Properties predicted by machine learning.

Li5AsO in #62, Cl(O) by ML-r²SCAN with HSE06 band edges (remark: further charges may be stable) → transition level above valence band (0/-1) 2.38 eV
CO2 in I-42d, O on C's site by ML-DD-RSH-CAM (remark: further charges may be stable) → transition level above valence band (0/-1) 6.06 eV
Ba2Lu3In3O11 in #173, V(O) by ML-r²SCAN with HSE06 band edges (remark: further charges may be stable) → transition level above valence band (0/-1) 3.65 eV
AgCd2InSe4 in #121, V(In) by ML-r²SCAN+rVV10 with HSE06 band edges (remark: further charges may be stable) → transition level above valence band (0/-1) 0.65 eV
AgMg2InS4 in I-42m, Li on Mg's site by ML-r²SCAN with HSE06 band edges (remark: further charges may be stable) → transition level above valence band (0/-1) 0.70 eV
AgZnAlBr6 in P-31c, Zn on Ag's site by ML-DFT-HSE06 (remark: further charges may be stable) → transition level above valence band (0/-1) 3.11 eV
Sr2SnO4 in #64, Cr(Sn) by ML-DFT-HSE06 (remark: further charges may be stable) → transition level above valence band (0/-1) 1.96 eV
Ba5Si2N6 in #19, V(N) by ML-DD-RSH-CAM (remark: further charges may be stable) → transition level above valence band (0/-1) 2.84 eV